Formula  Symmetry  Case  Theory  Isotopically pure lattice thermal conductivity [W/(m K)]
Ca1 O18 Sr2 V6  C2/c  at a temperature of 300 K  ML-r2SCAN+U  1.29
C$_5$H$_6$N$_2$NiO$_6$  P$\bar{1}$  at a temperature of 300 K  ML-r2SCAN+U  3.03